non-crystalline Na₀.₆₃Mg₀.₃₇OxNy (N/(N+O) = 0.41) by ML-r²SCAN with HSE06's shift (remark: a learned potential made the glass; this method failed a lab check) -> predicted Tauc gap 2.23 eV
NO2 (space group P63/mmc) by ML-HSE06 with spin-orbit coupling -> predicted band gap 3.20 eV
Ni1 O4 Sr3 (space group C2/m) by ML-r2SCAN -> mean linear thermal expansion at 300 K 13.6 ppm/K
Fm-3m Ag(111) on P-3c1 Mg4Nb2O9(0001) by ML-r²SCAN+rVV10 with HSE06 band edges (remark: this method failed a lab check) -> electron barrier 2.28 eV
AuAg (space group P4/nmm), (110) surface by ML-r2SCAN -> surface energy 0.92 J/m2
F4̄3m HoNiSb(110)/Pnma GdGaO₃(001) heterojunction by ML-r²SCAN+rVV10 with HSE06 band edges (remark: 4f levels left out) -> valence offset (film less substrate) 3.78 eV
Ca3AsN (space group P63/mmc) by ML-r²SCAN+rVV10 -> hole mass 0.34 m_e
Al2 Ca1 Ni9 (space group R3̄m), Ca–Al antisite pair, charge: 0 by ML-r2SCAN -> energy to exchange two nearby atoms 1.18 eV
Sr3Pd2Sn3 (space group Cmcm), (041) surface by ML-r²SCAN+rVV10 -> work function 2.71 eV
Be1 Li4 O4 Zn1 (space group I4̄2m) by ML-r2SCAN -> bulk modulus 121 GPa
In4AlAs5 (space group R3m), Mn on In's site by ML-r²SCAN+rVV10 with HSE06 band edges (remark: further charges may be stable) -> transition level above valence band (0/-1) 0.21 eV
Ac1 O4 V1 (space group I4₁/amd), O diffusing interstitially, path: the easiest by ML-r²SCAN on a learned potential's paths -> migration barrier 0.67 eV